Note that the room-temperature ML-estimated high-frequency dielectric constant of F$_{1.94}$Li$_{0.06}$Al is 2.21.